Estimates, from a fitted model

# ML-estimated band gap [eV]; ML-estimated atomic volume Ω [Å³ per atom]; ML-estimated heat conductivity [W/(m K)]; ML-estimated melting point [kelvin]
Gd2Nb2FeMoO11, 1.73 12.3 1.82 1746
orthorhombic TlBiSe2N6 (Pnma), 1.92 19.6 1.38 599
LaBiTeO2, 0.90 21 1.68 1547
TmTi2In3S10, 1.21 21 0.74 1277
LiGa(SiSe3)2, 2.88 24 1.28 1011
InSe0.92O0.08, 1.29 28 2.88 1071
LiNb3(BiS3)4, 1.03 22 0.80 1211
KGaTiO4, 4.55 15.9 2.38 1385
Na0.66Rb0.34InO2, 3.76 13.3 3.67 1745
CuPt0.95Pd0.05F6, 2.38 12.2 2.24 751
orthorhombic RbKSe (Pnma), 2.66 37 1.26 1013
TeAsRh, 0.68 19.3 9.2 1535
Mg2Te2SiS2, 2.53 26 1.67 1217
Sr3WN4, 2.44 18.5 2.85 1801
Cs2OsI6, 1.15 41 0.52 745
LaMn0.7Ca0.3AsO, 0.75 19.4 2.41 1732